Approximate values from a learned model for materials that may not exist (not first-principles results)

tetragonal HfIn₉Zr₂ (space group P4/mmm, No. 123) was studied in ML-DFT (r2SCAN), where its lowest plasmon energy ħω_pl equals 13 eV. hexagonal Ga₃NiSi₂Y₃ (space group P6̄2m, No. 189) was studied in ML-DFT (r2SCAN), where its lowest plasmon energy ħω_pl equals 15 eV. Within ML-DFT (r2SCAN), orthorhombic Ca₂Ge₅Pd₃ (space group Ibam, No. 72) is found to have a lowest plasmon energy ħω_pl of 15 eV. tetragonal Al₂Ca₂CoO₂Zn (space group P4/m, No. 83) was studied in ML-DFT (r2SCAN), where its lowest plasmon energy ħω_pl equals 11 eV. trigonal Al₃In₄O₅Sc₉ (space group P3m1, No. 156) was studied in ML-DFT (r2SCAN), where its lowest plasmon energy ħω_pl equals 13 eV. Within ML-DFT (r2SCAN), Sc4Zr4C7 (space group I4/mmm) is found to have a lowest plasmon energy ħω_pl of 15 eV. Within ML-DFT (r2SCAN), orthorhombic InNTi₃ (space group Cmcm, No. 63) is found to have a lowest plasmon energy ħω_pl of 15 eV. Within ML-DFT (r2SCAN), trigonal GeSnY (space group P3m1, No. 156) is found to have a lowest plasmon energy ħω_pl of 14 eV. hexagonal Ge₉Rh₂Se (space group P6/mmm, No. 191) was studied in ML-DFT (r2SCAN), where its lowest plasmon energy ħω_pl equals 18 eV. Within ML-DFT (r2SCAN), trigonal CGe₆Y₁₀ (space group P3̄1m, No. 162) is found to have a lowest plasmon energy ħω_pl of 15 eV. Within ML-r2SCAN+rVV10, Eu3PaHg2Br14 (space group Imm2) is found to have a lowest plasmon energy ħω_pl of 5 eV. La3Y2Mg5In5Sn10 (space group C2/m) was studied in ML-DFT (r2SCAN), where its lowest plasmon energy ħω_pl equals 13 eV. tetragonal Al₂Ni₃V (space group P4/mmm, No. 123) was studied in ML-DFT (r2SCAN), where its lowest plasmon energy ħω_pl equals 18 eV. Within ML-DFT (r2SCAN), orthorhombic Ba₂NNb₂O₅ (space group Cmcm, No. 63) is found to have a lowest plasmon energy ħω_pl of 2 eV. MgY4Al5 (space group P4/mmm) was studied in ML-DFT (r2SCAN), where its lowest plasmon energy ħω_pl equals 14 eV. Within ML-DFT (r2SCAN), orthorhombic Ca₂CuMgTe₂W (space group Pmmm, No. 47) is found to have a lowest plasmon energy ħω_pl of 14 eV.